ML-r2SCAN meta-GGA gives Cu2 O4 Zn1 (P2/c) an effective mass of electrons of 1.38 m_e.
ML-r2SCAN meta-GGA gives Nb1 O4 Y1 (C2/c) an effective mass of electrons of 1.97 m_e.
ML-r2SCAN meta-GGA predicts that Cd1 Ga1 S4 Sc1 (Cmmm) has an effective mass of electrons of 0.44 m_e.
ML-r2SCAN meta-GGA gives Lu2ZrO5 (Pnma) an effective mass of electrons of 0.92 m_e.
ML-r²SCAN+rVV10 predicts that Cl6 Pa1 Rb1 (R-3m) has an effective mass of electrons of 21.3 m_e.
ML-HSE06 with spin-orbit coupling where it matters, over all directions predicts that CdGa4As4S (R3m) has an effective mass of electrons of 0.076 m_e.
ML-r2SCAN meta-GGA gives Ga1 O6 Pu1 Y1 (P-31c) an effective mass of electrons of 12.0 m_e.
ML-r²SCAN+rVV10 predicts that CaMg3I4O2 (Cc) has an effective mass of electrons of 0.36 m_e.
ML-r2SCAN meta-GGA gives NdInGe2O7 (P21/c) an effective mass of electrons of 0.38 m_e.
ML-r2SCAN meta-GGA gives Al1 Cu3 Li4 S8 U2 (P6_222) an effective mass of electrons of 3.5 m_e.
ML-r²SCAN+rVV10 predicts that Br1 Cl12 Cs4 La1 Rb2 (P1) has an effective mass of electrons of 18.0 m_e.
ML-r²SCAN+U predicts that Ba1 Co2 P4 S14 (C2/c) has an effective mass of electrons of 6.5 m_e.
ML-r²SCAN+rVV10 predicts that PbC10O2H8Br2 (C2/m) has an effective mass of electrons of 2.17 m_e.
ML-r²SCAN+rVV10 predicts that Al1 Ce1 Cl9 Cs1 K1 (Pnna) has an effective mass of electrons of 48 m_e.
ML-r2SCAN meta-GGA gives RbLi2AsSe3S (I-42m) an effective mass of electrons of 0.59 m_e.
ML-r²SCAN+rVV10 gives At2 Cl5 I2 Rb2 Re1 (R3m) an effective mass of electrons of 1.60 m_e.
ML-r²SCAN+rVV10 gives O1 P2 S1 Sr5 (C2/c) an effective mass of electrons of 0.37 m_e.
ML-r²SCAN+rVV10 gives Mn2 S8 Ti3 (C2/m) an effective mass of electrons of 0.86 m_e.
ML-r²SCAN+rVV10 predicts that Br2 H14 N15 O4 (P-1) has an effective mass of electrons of 12.9 m_e.
ML-r2SCAN meta-GGA predicts that Ca2 Ce1 Hf2 N7 P1 (R3) has an effective mass of electrons of 21.7 m_e.
ML-r²SCAN+U+rVV10 predicts that F8 Rh2 Sn3 (C2/m) has an effective mass of electrons of 1.52 m_e.
ML-r2SCAN meta-GGA gives Na2Cr2O7 (C2/m) an effective mass of electrons of 4.8 m_e.
ML-r²SCAN+rVV10 predicts that NaIrSeS (P3m1) has an effective mass of electrons of 0.46 m_e.
ML-r²SCAN+U gives Bi1 Co2 La3 O9 (P-3m1) an effective mass of electrons of 1.69 m_e.